## LaMoO4F (space group P21/c)
ML-r2SCAN shifted to the HSE06 gap with spin–orbit coupling results
Abbe number: 32.4

## CdPb₂TeO₆ (space group C2/c, monoclinic)
ML-r2SCAN shifted to the HSE06 gap results
Abbe number: 20.1

## Mo₄Ca₃Sr₉N₁₆ (space group P2₁, monoclinic)
ML-r2SCAN shifted to the HSE06 gap results
Abbe number: 13.3

## Np₃NiK₂O₁₂ (space group C2/m, monoclinic)
ML-r2SCAN shifted to the HSE06 gap results
Abbe number: 14.9

## BaGa2GeS6 (space group P1)
ML-r2SCAN shifted to the HSE06 gap results
Abbe number: 18.1

## AgBF₄ (space group I4̄2m, tetragonal)
ML-r2SCAN shifted to the HSE06 gap results
Abbe number: 94

## C12H11ClO4Se (space group P-1)
ML-r2SCAN+rVV10 shifted to the HSE06 gap results
Abbe number: 18.5

## Cu(IO₃)₂·2H₂O (space group P2₁/c, monoclinic)
ML-r2SCAN+rVV10 shifted to the HSE06 gap results
Abbe number: 38.9

## K2BaZn2H8 (space group R-3m)
ML-r2SCAN shifted to the HSE06 gap results
Abbe number: 23.9

## Al₃LiCs₂F₁₂ (space group R3̄m, rhombohedral)
ML-r2SCAN+U shifted to the HSE06 gap results
Abbe number: 117

## K₃TbB₂O₆ (space group Pnnm, orthorhombic)
ML-r2SCAN shifted to the HSE06 gap results
Abbe number: 57.4

## SrPtF6 (space group R-3)
ML-r2SCAN shifted to the HSE06 gap results
Abbe number: 52.1